- Ti8WAl2 in Immm: ML-r²SCAN formation energy with spin-orbit coupling -0.16 eV/atom
- ordered Pd3As0.0625P0.9375 in Cm, monoclinic: ML-r²SCAN formation energy with spin-orbit coupling -0.45 eV/atom
- BLi3O3 in P21/c, monoclinic, B vacancy, in the growth that favours it most: ML-r2SCAN with HSE06 band edges (remark: further charges may be stable) formation energy with Fermi level at valence band top (charge 0) 3.34 eV
- AlO9SnTa2V in Aea2, orthorhombic: ML-r2SCAN+U Debye temperature of the mean phonon frequency 726 K
- MoN2Sr in F-43m, cubic: ML-HSE06 predicted band gap with spin-orbit coupling 0.32 eV
- AuBa3N3Rh in Imm2, orthorhombic: ML-r²SCAN resistivity times mean free path along best axis 16.6 ×10⁻¹⁶ Ω m²
- Co2Ni8Sb in C2/m, monoclinic: ML-r²SCAN spin polarisation of current 70 %
- Ag5Hf6Ru in Cmmm, orthorhombic: ML-r²SCAN reflectance (650 nm) 55.6 %